Surrogate-model predictions

With ML-predicted r2SCAN+rVV10, we obtain for the orthorhombic BaBr<sub>2</sub>(001)/orthorhombic As<sub>2</sub>O<sub>5</sub>(101) interface a work of separation of 0.7 J/m².

Calculations on the orthorhombic Sr<sub>2</sub>Ta<sub>2</sub>O<sub>7</sub>(010)/cubic BaZrO<sub>3</sub>(100) interface with ML-predicted r2SCAN+rVV10 yield a work of separation of 1.2 J/m².

Calculations on the C15 NdMg<sub>2</sub>(111)/perovskite YCrO<sub>3</sub>(110) interface with ML-predicted r2SCAN+rVV10 (remark: this method failed a lab check: work of separation) yield a work of separation of 2.4 J/m².

With ML-predicted r2SCAN+rVV10, we obtain for the cubic Ir(100)/orthorhombic Ti<sub>6</sub>Ge<sub>5</sub>(010) interface a work of separation of 5.2 J/m².

With ML-predicted r2SCAN+rVV10, we obtain for the cubic ScSb(100)/hexagonal Ti<sub>2</sub>AlC(0001) interface a work of separation of 2.8 J/m².

Calculations on a Ru(0001)/NaTaO<sub>3</sub>(120) (orthorhombic perovskite type) stack with ML-predicted r2SCAN+rVV10 (remark: this method failed a lab check: a work of adhesion's change between two substrates) yield a work of separation of 1.2 J/m².

With ML-predicted r2SCAN+rVV10, we obtain for P63/mmc WB2(0001) on P-4m2 InGaSb2(100) [zincblende (110)] (remark: this method failed a lab check: work of separation) a work of separation of 2.6 J/m².

With ML-predicted r2SCAN+rVV10, we obtain for the trigonal ThCu<sub>2</sub>P<sub>2</sub>(0001)/β-PbF<sub>2</sub>(111) interface a work of separation of 0.8 J/m².

With ML-predicted r2SCAN+rVV10, we obtain for the hexagonal Hf(0001)/B<sub>27</sub>-TiB(101) interface a work of separation of 5 J/m².

With ML-predicted r2SCAN+rVV10, we obtain for a Pt<sub>3</sub>Sn(111)/TaN(001) (rock salt structure) stack (remark: this method has passed no lab check, and failed one on pairs that react) a work of separation of 3.1 J/m².

With ML-predicted r2SCAN+rVV10, we obtain for the cubic YH<sub>2</sub>(111)/hexagonal AlB<sub>2</sub>(0001) interface a work of separation of 2.7 J/m².

Calculations on a Pb(001)/BeAl<sub>2</sub>O<sub>4</sub>(100) (olivine type) stack with ML-predicted r2SCAN+rVV10 (remark: this method failed a lab check: a work of adhesion's change between two substrates) yield a work of separation of 0.9 J/m².